Output of a DFT surrogate for real and hypothetical materials.

CuRu2Sc4 (R-3m); ML-DFT-r2SCAN; reflectivity at the dip wavelength 47 %